Surrogate-model predictions for materials that may not exist (not first-principles results)

When Eu₂MnS₅Ti (Cmc2₁, orthorhombic) is calculated with ML-DFT-r2SCAN, the shear modulus is 30 GPa.